Output of a DFT surrogate for materials that may not exist (not calculations).

| formula | space group | case | method | result |
|---|---|---|---|---|
| nickel metasilicate (NiSiO3) | R-3 | neutral oxygen-site vacancy, O-rich | ML-r2SCAN | formation energy 5.91 eV |
| hafnium triselenide (101) grown on molybdenum diselenide (0001) | - | - | ML-r²SCAN+rVV10 with HSE06 band edges | valence offset (film less substrate) 0.01 eV |
| Pm-3m KTaO3(100) on C2/m Ga2O3(100) | - | - | ML-r²SCAN+rVV10 with HSE06 band edges | valence offset (film less substrate) -0.01 eV |
| Ga8Mo3 | C2/m | - | ML-r2SCAN | estimated band gap 0.00 eV |